| Formula | Symmetry | Method | Remark | Result |
|---|---|---|---|---|
| orthorhombic Ni<sub>2</sub>VTeS | Pnma | ML-r²SCAN+rVV10 | - | plasma frequency 1.90 eV |
| monolayer MoSi<sub>2</sub>N<sub>4</sub>/Al (110) interface | - | ML-r²SCAN+rVV10 | - | unrelaxed interfacial cleavage energy 0.28 J m⁻² |
| Nb(110) on CaCO3(10−14) (calcite structure) | - | ML-r²SCAN+rVV10 | this method failed a lab check | ideal work of separation 0.89 J m⁻² |
| Ga<sub>2</sub>AsP (110) with a ZrNi overlayer | - | ML-r2SCAN | - | interface energy -0.22 J m⁻² |